Estimated by a model fitted to DFT

[ML-predicted r2SCAN+rVV10] orthorhombic ScAlN₂(100) [wurtzite (11-20)]/hexagonal AlN(101̄0) stack: work of separation per unit area = 2.12 J/m²
[ML-predicted r2SCAN+rVV10] cubic YbPd(111)/cubic CaO(100) stack (remark: this method failed a lab check: work of separation): work of separation per unit area = 1.04 J/m²
[ML-predicted r2SCAN+rVV10] Fm-3m NiSi2(110) on Cmce Ga(001): work of separation per unit area = 1.55 J/m²
[ML-predicted r2SCAN+rVV10] cubic NbN(100)/orthorhombic Ga(100) stack: work of separation per unit area = 1.45 J/m²
[ML-predicted r2SCAN+rVV10] hexagonal Pd₂Si(0001)/cubic NiSi₂(111) stack: work of separation per unit area = 2.99 J/m²
[ML-predicted r2SCAN+rVV10] rhombohedral Ti₈C₅(011̄5)/rhombohedral GeTe(112̄0) stack (remark: this method failed a lab check: work of separation): work of separation per unit area = 2.09 J/m²
[ML-predicted r2SCAN+rVV10] tetragonal Ir₃Si(110)/cubic Pd(111) stack: work of separation per unit area = 4.47 J/m²
[ML-predicted r2SCAN+rVV10] hexagonal WN(101̄2)/cubic HoS(100) stack: work of separation per unit area = 2.56 J/m²
[ML-predicted r2SCAN+rVV10] P63/mmc AlTi4N3(0001) on I4/mmm Pr2O2Te(101) (remark: this method failed a lab check: work of separation): work of separation per unit area = 1.61 J/m²
[ML-predicted r2SCAN+rVV10] tetragonal Mn₃Ga(001)/orthorhombic Bi₂Al₄O₉(010) stack (remark: this method failed a lab check: work of separation): work of separation per unit area = 1.58 J/m²
[ML-predicted r2SCAN+rVV10] P42/ncm AuI(001) on I-42d ZnSnSb2(100): work of separation per unit area = 0.34 J/m²
[ML-predicted r2SCAN+rVV10] tetragonal PtS(110)/orthorhombic RuP₂(001) stack: work of separation per unit area = 2.48 J/m²
[ML-predicted r2SCAN+rVV10] tetragonal Mo₅Si₃(100)/cubic Ir(110) stack: work of separation per unit area = 5.43 J/m²
[ML-predicted r2SCAN+rVV10] cubic BP(110)/tetragonal PdS(100) stack: work of separation per unit area = 1.14 J/m²
[ML-predicted r2SCAN+rVV10] hexagonal Re(0001)/tetragonal CuAlSe₂(101) stack (remark: this method failed a lab check: work of separation): work of separation per unit area = 1.83 J/m²
[ML-predicted r2SCAN+rVV10] tetragonal HfH₂(101)/cubic K₂Te(110) stack (remark: this method failed a lab check: work of separation): work of separation per unit area = 0.49 J/m²
[ML-predicted r2SCAN+rVV10] Fm-3m ScSb(100) on P-6m2 MoP(0001): work of separation per unit area = 3.2 J/m²
[ML-predicted r2SCAN+rVV10] cubic TiRu(110)/hexagonal C(0001) stack: work of separation per unit area = 1.18 J/m²
[ML-predicted r2SCAN+rVV10] Pm-3m LaPd3(111) on Fddd TiGe2(010): work of separation per unit area = 2.29 J/m²
[ML-predicted r2SCAN+rVV10] Ga(010) deposited on NaCl(001) (remark: this method failed a lab check: a work of adhesion's change between two substrates): interface separation energy = 0.28 J/m²
[ML-predicted r2SCAN+rVV10] P-3m1 ZrTe2(0001) on P63/mmc MoTe2(0001) (remark: this method failed a lab check: work of separation): work of separation per unit area = 0.29 J/m²
[ML-predicted r2SCAN+rVV10] cubic CaTe(100)/cubic GaP(110) stack: work of separation per unit area = 0.32 J/m²
[ML-predicted r2SCAN+rVV10] cubic Fe₃O₄(110)/orthorhombic LaRh(010) stack: work of separation per unit area = 2.14 J/m²
[ML-predicted r2SCAN+rVV10] tetragonal MnPt(110)/orthorhombic Li₂PdO₂(001) stack (remark: this method failed a lab check: work of separation): work of separation per unit area = 1.48 J/m²
[ML-predicted r2SCAN+rVV10] hexagonal PtSb(101̄0)/hexagonal V₂AlC(0001) stack: work of separation per unit area = 3.2 J/m²
[ML-predicted r2SCAN+rVV10] orthorhombic Bi₂S₃(100)/cubic KZnF₃(110) stack: work of separation per unit area = 0.48 J/m²
[ML-predicted r2SCAN+rVV10] Ta(110) on PtCoO2(11−20) (delafossite structure) (remark: this method has passed no lab check, and failed one on pairs that react): interface separation energy = 4.36 J/m²
[ML-predicted r2SCAN+rVV10] tetragonal PdHg(110)/cubic Si(100) stack (remark: this method failed a lab check: work of separation): work of separation per unit area = 2.11 J/m²
[ML-predicted r2SCAN+rVV10] cubic ScS(100)/cubic MgAu(110) stack: work of separation per unit area = 1.03 J/m²
[ML-predicted r2SCAN+rVV10] orthorhombic ScGe₂(021)/cubic Pt(100) stack: work of separation per unit area = 4.08 J/m²
[ML-predicted r2SCAN+rVV10] Zr(0001) deposited on WSi-terminated W₅Si₃(110) (remark: this method has passed no lab check, and failed one on pairs that react): interface separation energy = 4.33 J/m²
[ML-predicted r2SCAN+rVV10] orthorhombic RbO(001)/rhombohedral CsICl₂(123̄2) stack: work of separation per unit area = 0.32 J/m²